Estimates, from a fitted model

compound | ML-estimated atomic volume Ω [Å³/atom]
Si3 Ti4: 15.19
I1 Nb2 S8: 24.7
Ag2 K6 Sb3: 38.5
Cl2 Cs2 N2 O4 Pd1: 22.3
Mo1 O18 Sc8 Te1: 11.58
Ge1 In2 Li3 Na1 O7: 11.29
Ag2 Cs4 Fe2 S8 Te1: 29.5
hexagonal Al2 Co1 (P6_3/mmc): 13.52
As1 Gd1 Nb1 O1: 17.14
Cs1 F2 Ga3 H2 O5: 12.92
Ga1 In1 N3 O13 Ta1: 14.41
In2CuS4: 21.0
HgH10C2S2O12F6: 11.09
C20H16Br4FeS8O8: 13.98
Sr2Eu3HC3O13: 12.30
Ga9 Pd6 Pt2 Yb24: 25.2